Approximate values from a learned model for known or invented materials (not first-principles results).

K2Pd3SnSe6 (R-3m), As on Se's site, in the growth that favours it most by ML-r2SCAN with HSE06 band edges (remark: further charges may be stable) → formation energy (charge +2, Fermi level at VBM) 0.93 eV
LaTi3O6 (P21/m) by ML-r2SCAN+U shifted to the HSE06 gap → theoretical maximum power conversion efficiency of a 0.5 μm thick solar cell from direct absorption 22.9 %
Ge3TeSe2 (#156), point defect Al(Ge), in the growth that favours it most by ML-r2SCAN+rVV10 with HSE06 band edges (remark: further charges may be stable) → formation energy (charge -1, Fermi level at VBM) 1.51 eV
cubic CoSi2(110)/monazite-type LaVO4(010) interface by ML-r2SCAN+rVV10 → interface dipole potential 0.94 eV